# Approximate values from a learned model for real and hypothetical materials (not first-principles results)

When orthorhombic scandium monosilicide (001) on rhombohedral strontium nitride iodide (0001) is calculated with ML-r²SCAN+rVV10 (remark: this method failed a lab check), the work of separation W_sep is 0.37 J m-2.
When trigonal MgO2H2(0001) on tetragonal KInTe2(100) is calculated with ML-r²SCAN+rVV10 (remark: this method failed a lab check), the work of separation W_sep is 0.14 J m-2.
We ran ML-r²SCAN+rVV10 on indium monoselenide (0001) [P-6m2] on rhombohedral In6WO12(0001) (remark: this method failed a lab check) and found that its work of separation W_sep is 0.35 J m-2.
We ran ML-r²SCAN+rVV10 on orthorhombic bismuth sulfide (100) on tetragonal lanthanum copper oxysulfide (101) (remark: this method failed a lab check) and found that its work of separation W_sep is 0.63 J m-2.
When P4132 Ta3Al2C(100) on I4/mmm Pt2Si(101) is calculated with ML-r²SCAN+rVV10 (remark: this method failed a lab check), the work of separation W_sep is 3.64 J m-2.
We ran ML-r²SCAN+rVV10 on R-3c Cr2O3(01-12) on Pnma SrCaSn(001) (remark: this method failed a lab check) and found that its work of separation W_sep is 1.47 J m-2.
When rhombohedral chromia(0001) on orthorhombic antimony selenide (100) is calculated with ML-r²SCAN+rVV10 (remark: this method failed a lab check), the work of separation W_sep is 0.50 J m-2.
We ran ML-r²SCAN+rVV10 on cubic cobalt aluminide (110) on hexagonal praseodymium(0001), coincidence cell 2 (remark: this method failed a lab check) and found that its work of separation W_sep is 2.95 J m-2.
We ran ML-r²SCAN+rVV10 on monoclinic zinc metavanadate (10-1) on tetragonal Cr5B3(001) (remark: this method failed a lab check) and found that its work of separation W_sep is 3.43 J m-2.
When orthorhombic Hf3AlN(001) on tin selenide (100) [Pnma] is calculated with ML-r²SCAN+rVV10 (remark: this method failed a lab check), the work of separation W_sep is 1.86 J m-2.
When cubic gold(100) on cubic lead selenide (100) is calculated with ML-r²SCAN+rVV10 (remark: this method failed a lab check), the work of separation W_sep is 1.06 J m-2.
When trigonal tin diselenide (0001) on orthorhombic rubidium trisulfide (110) is calculated with ML-r²SCAN+rVV10 (remark: this method failed a lab check), the work of separation W_sep is 0.26 J m-2.
When P63/mmc MoS2(0001) on Fd-3m ZnGa2O4(111), fit 2 is calculated with ML-r²SCAN+rVV10 (remark: this method failed a lab check), the work of separation W_sep is 0.82 J m-2.
We ran ML-r²SCAN+rVV10 on tetragonal bismuth oxytelluride (101) on rhombohedral yttrium oxyfluoride (0001) (remark: this method failed a lab check) and found that its work of separation W_sep is 0.29 J m-2.
When hexagonal ruthenium(0001) on monoclinic scandium tantalate (010) is calculated with ML-r²SCAN+rVV10 (remark: this method failed a lab check), the work of separation W_sep is 1.37 J m-2.
When hexagonal molybdenum phosphide (0001) on cubic platinum diphosphide (110) is calculated with ML-r²SCAN+rVV10 (remark: this method failed a lab check), the work of separation W_sep is 4.07 J m-2.
We ran ML-r²SCAN+rVV10 on orthorhombic ruthenium diarsenide (010) on AgBe2GaS4(110) [Pmn21] (remark: this method failed a lab check) and found that its work of separation W_sep is 0.58 J m-2.
When cubic YIr2(110) on cubic zirconium carbide (100), coincidence cell 2 is calculated with ML-r²SCAN+rVV10 (remark: this method failed a lab check), the work of separation W_sep is 3.23 J m-2.
When cubic gold(111) on orthorhombic lanthanum yttrium oxide (110), coincidence cell 3 is calculated with ML-r²SCAN+rVV10 (remark: this method failed a lab check), the work of separation W_sep is 0.97 J m-2.
When hexagonal tungsten mononitride (0001) on hexagonal AuSn(10-10) is calculated with ML-r²SCAN+rVV10 (remark: this method failed a lab check), the work of separation W_sep is 3.17 J m-2.
When tetragonal Cs2HgO2(110) on tetragonal tin dioxide (110), coincidence cell 3 is calculated with ML-r²SCAN+rVV10 (remark: this method failed a lab check), the work of separation W_sep is 0.79 J m-2.
When Fm-3m NdS(100) on Cmcm YGe3(010) is calculated with ML-r²SCAN+rVV10 (remark: this method failed a lab check), the work of separation W_sep is 1.97 J m-2.
We ran ML-r²SCAN+rVV10 on Pmmn Cu3Sn(100) on Pa-3 SrN2O6(110), fit 2 (remark: this method failed a lab check) and found that its work of separation W_sep is 0.28 J m-2.
We ran ML-r²SCAN+rVV10 on trigonal titanium diselenide (0001) on cubic gold(100) (remark: this method failed a lab check) and found that its work of separation W_sep is 0.91 J m-2.